We used a machine-learned model to estimate what the named method would give for every value below; these are not calculations or measurements. Some random noise has been added.

The short answer is that the ML-estimated r2SCAN meta-GGA segregation energy (minimum dopant energy over interface sites minus its energy within the semiconductor) for one scandium atom in an interstitial position at the germanium(100) face beneath a layer of strontium monosilicide (remark: an idealized interface) is -1.5 eV.
The relaxed separation energy per unit area for aluminum(111) bonded to ε-TaN-type tantalum nitride (11-20) with 5.4 atoms/nm² of fluorine in between (remark: this method has passed no lab check, and failed one on pairs that react), according to ML-estimated r2SCAN+rVV10, is 1.7 J/m².
As for an interstitial palladium atom at the interface of silicon(100) with an overlayer of a-Ta0.9Nb0.1O2.5 (remark: an idealized interface; a learned potential made the glass), the segregation energy (final minus initial energy as the dopant leaves the semiconductor interior for the best interface site) with ML-estimated r2SCAN meta-GGA comes out at -0.4 eV.
The value we adopt for the ML-estimated r2SCAN meta-GGA interfacial work of separation of an interface holding 9.8e14 atoms/cm² of sulfur between calcium(001) and rhenium diboride (11-20) (remark: not checked against measurements) is 0.1 J/m².
Method: ML-estimated HSE06 hybrid DFT; property: binding energy (positive if they attract) (between neutral defects); structure: Re on Ga's site next to interstitial Ni in CuAu-I ordered InGaAs2 (P-4m2, an ordered alloy); value: about 0.70 eV.
The ML-estimated HSE06 hybrid DFT prediction for the binding energy (positive if they attract) (between neutral defects) of W incorporated on the Ge sublattice paired with S incorporated on the O sublattice in α-quartz GeO$_2$ (#152) is 0.83 eV.
The ML-estimated r2SCAN meta-GGA functional places the dopant segregation energy for the Hf_i defect located at the silicon(100)/a-Si0.9Ge0.1O2 boundary (remark: an idealized interface; a learned potential made the glass) at about -1.7 eV.
For an overlayer of indium(101) on barium fluoride (111) with 1.1e15 boron atoms per square centimetre at the buried interface (remark: this method failed a lab check: a work of adhesion's change between two substrates), the work of adhesion (energy per area to part the interface into relaxed surfaces, leaving the impurity where the energy is lower) at the ML-estimated r2SCAN+rVV10 level of theory is about 0.5 J/m².
Method: ML-estimated r2SCAN meta-GGA; property: interface segregation energy (referenced to the dopant inside the semiconductor, negative if the best interface site attracts it); structure: substitutional bismuth at the interface between niobium monoboride and silicon(111) (remark: an idealized interface); value: -1.2 eV.
